Machine-learning estimates, not calculations

Q: What does estimated r²SCAN+rVV10 give for hexagonal Pm(0001) grown on orthorhombic niobium monoboride (010)?
A: The W_sep is 3.32 J m⁻².

Q: What does estimated r²SCAN+rVV10 give for tetragonal Mn2Au(001) grown on tetragonal titanium trialuminide (112)?
A: The W_sep is 3.04 J m⁻².

Q: What does estimated r²SCAN+rVV10 give for P63/m Nb3S4(11-20) on P-421m BaS3(101) (remark: this method failed a lab check: work of separation)?
A: The W_sep is 0.48 J m⁻².

Q: What does estimated r²SCAN+rVV10 give for tetragonal hafnium oxide (001) grown on orthorhombic strontium zirconate (010)?
A: The W_sep is 1.73 J m⁻².

Task: estimate the estimated r²SCAN+rVV10 result for tetragonal tetrapalladium sulfide (100) grown on tetragonal Ba2TiSi2O8(100) (remark: this method failed a lab check: work of separation).
Answer: W_sep 0.94 J m⁻²

Q: What does estimated r²SCAN+rVV10 give for R-3c Ti2O3(01-12) on P63mc GaN(11-20) (remark: this method failed a lab check: work of separation)?
A: The W_sep is 2.63 J m⁻².

Task: estimate the estimated r²SCAN+rVV10 result for hexagonal molybdenum mononitride (10-10) grown on cubic lead titanate (100) (remark: this method failed a lab check: work of separation).
Answer: W_sep 2.32 J m⁻²

Task: estimate the estimated r²SCAN+rVV10 result for CsCl-type LiTl(110) grown on cubic LaCd(100).
Answer: W_sep 1.48 J m⁻²